Estimated by a model fitted to DFT

{"compound": "NbP(101) [I4_1md] on a Na(110) [Im-3m] substrate", "method": "ML-estimated r²SCAN+rVV10", "interfacial work of separation [J/m2]": 1.72}
{"compound": "Sr(10-11) [P6_3/mmc] on a LaAsTe(001) [Pnma] substrate", "method": "ML-estimated r²SCAN+rVV10", "remark": "this method failed a lab check: work of separation", "interfacial work of separation [J/m2]": 1.44}
{"compound": "PrHg(111) [Pm-3m] on a ZrMo2(111) [Fd-3m] substrate", "method": "ML-estimated r²SCAN+rVV10", "interfacial work of separation [J/m2]": 3.61}
{"compound": "P63/mcm Y5Si3(0001) on F-43m AlSb(111)A", "method": "ML-estimated r²SCAN+rVV10", "remark": "this method failed a lab check: work of separation", "interfacial work of separation [J/m2]": 2.19}
{"compound": "LaMg(100) [Pm-3m] on a ZnGa2Te4(100) [I-4] substrate", "method": "ML-estimated r²SCAN+rVV10", "remark": "this method failed a lab check: work of separation", "interfacial work of separation [J/m2]": 1.97}
{"compound": "Pm-3m CoGa(110) on C2/m BaBiO3(10-1)", "method": "ML-estimated r²SCAN+rVV10", "remark": "this method failed a lab check: work of separation", "interfacial work of separation [J/m2]": 2}
{"compound": "IrSi(011) [Pnma] on an YAlO3(001) [Pnma] substrate", "method": "ML-estimated r²SCAN+rVV10", "remark": "this method failed a lab check: work of separation", "interfacial work of separation [J/m2]": 1.98}
{"compound": "P63/mmc Er(0001) on Pnma CaH2(001)", "method": "ML-estimated r²SCAN+rVV10", "remark": "this method failed a lab check: work of separation", "interfacial work of separation [J/m2]": 1.69}
{"compound": "Pt(100) [Fm-3m] on a CuAl(001) [C2/m] substrate", "method": "ML-estimated r²SCAN+rVV10", "interfacial work of separation [J/m2]": 5.7}
{"compound": "HfGeTe4(010) [Cmc2_1] on a BaSrTi2O6(100) [I4mm] [perovskite (110)] substrate", "method": "ML-estimated r²SCAN+rVV10", "interfacial work of separation [J/m2]": 0.32}
{"compound": "CsHgF3(100) [Pm-3m] on a CaF2(111) [Fm-3m] substrate", "method": "ML-estimated r²SCAN+rVV10", "interfacial work of separation [J/m2]": 0.59}
{"compound": "Pm-3m ScAl3(110) on R-3m KLaTe2(10-14)", "method": "ML-estimated r²SCAN+rVV10", "remark": "this method failed a lab check: work of separation", "interfacial work of separation [J/m2]": 0.69}
{"compound": "Fm-3m Tl2PtCl6(100) on I222 Ag2BaSnS4(001)", "method": "ML-estimated r²SCAN+rVV10", "interfacial work of separation [J/m2]": 0.4}
{"compound": "CoSi(100) [P2_13] on a NiSi(001) [Pnma] substrate", "method": "ML-estimated r²SCAN+rVV10", "interfacial work of separation [J/m2]": 3.06}
{"compound": "Mo3Te4(11-20) [R-3] on a BaGeF6(01-12) [R-3m] substrate", "method": "ML-estimated r²SCAN+rVV10", "remark": "this method failed a lab check: work of separation", "interfacial work of separation [J/m2]": 0.31}
{"compound": "Al4C3(0001) [R-3m] on a SrCuAs(10-10) [P6_3/mmc] substrate", "method": "ML-estimated r²SCAN+rVV10", "interfacial work of separation [J/m2]": 0.92}
{"compound": "Pd(100) [Fm-3m] on a V3Si(110) [Pm-3n] substrate", "method": "ML-estimated r²SCAN+rVV10", "interfacial work of separation [J/m2]": 5.06}
{"compound": "CuI(111)A [F-43m] on a ThS2(001) [Pnma] substrate", "method": "ML-estimated r²SCAN+rVV10", "interfacial work of separation [J/m2]": 0.73}
{"compound": "P-3m1 Zr5Te6(10-10) on P-31m InSiTe3(0001)", "method": "ML-estimated r²SCAN+rVV10", "remark": "this method failed a lab check: work of separation", "interfacial work of separation [J/m2]": 0.36}
{"compound": "TaNi3(100) [Pmmn] on a MoO2(101) [P4_2/mnm] substrate", "method": "ML-estimated r²SCAN+rVV10", "interfacial work of separation [J/m2]": 3.03}
{"compound": "TbZn(100) [Pm-3m] on a CaGeN2(001) [I-42d] substrate", "method": "ML-estimated r²SCAN+rVV10", "remark": "this method failed a lab check: work of separation", "interfacial work of separation [J/m2]": 2.81}
{"compound": "Fd-3m LaPt2(100) on Cmce Ga(001)", "method": "ML-estimated r²SCAN+rVV10", "interfacial work of separation [J/m2]": 2.41}
{"compound": "Si2N2O(110) (sinoite type)/Ir(001) interface", "method": "ML-estimated r²SCAN+rVV10", "remark": "this method failed its lab check", "interfacial work of separation [J/m2]": 2.32}
{"compound": "Cu6Sn5(100) [C2/c] on a LaSb5O12(10-14) [R-3m] substrate", "method": "ML-estimated r²SCAN+rVV10", "remark": "this method failed a lab check: work of separation", "interfacial work of separation [J/m2]": 1.64}
{"compound": "LaSn3(100) [Pm-3m] on a MgTe(10-10) [P6_3mc] substrate", "method": "ML-estimated r²SCAN+rVV10", "remark": "this method failed a lab check: work of separation", "interfacial work of separation [J/m2]": 0.72}
{"compound": "Al(111) [Fm-3m] on a SrZnO2(001) [Pnma] substrate", "method": "ML-estimated r²SCAN+rVV10", "remark": "this method failed a lab check: work of separation", "interfacial work of separation [J/m2]": 1.51}
{"compound": "Ti-ended Ti2SC(0001) (211 MAX type)/Sr(001) interface", "method": "ML-estimated r²SCAN+rVV10", "remark": "this method has passed no lab check, and failed one on pairs that react", "interfacial work of separation [J/m2]": 1.57}
{"compound": "Fd-3m YIr2(100) on Fm-3m Ag(111)", "method": "ML-estimated r²SCAN+rVV10", "interfacial work of separation [J/m2]": 2.55}
{"compound": "Nb3Ge(110) [Pm-3n] on a ZnSe(110) [F-43m] substrate", "method": "ML-estimated r²SCAN+rVV10", "remark": "this method failed a lab check: work of separation", "interfacial work of separation [J/m2]": 2.13}
{"compound": "Cr5B3(101) [I4/mcm] on a GdTaO4(001) [P2/c] substrate", "method": "ML-estimated r²SCAN+rVV10", "remark": "this method failed a lab check: work of separation", "interfacial work of separation [J/m2]": 2.27}
{"compound": "In(001) [I4/mmm] on a ZrO2(110) [Fm-3m] substrate", "method": "ML-estimated r²SCAN+rVV10", "remark": "this method failed a lab check: work of separation", "interfacial work of separation [J/m2]": 0.78}
{"compound": "Hf2Si(101) [I4/mcm] on a MgBe2N2(0001) [P-3m1] substrate", "method": "ML-estimated r²SCAN+rVV10", "remark": "this method failed a lab check: work of separation", "interfacial work of separation [J/m2]": 1.47}